Values estimated by a neural network for possibly hypothetical materials

SrNiP2O7 (P-1) was studied in ML-r2SCAN, without spin-orbit coupling, over all directions, where its me* equals 32 m₀. (N2H5)(H2PO4) (P212121) was studied in ML-r2SCAN+rVV10, where its me* equals 0.56 m₀.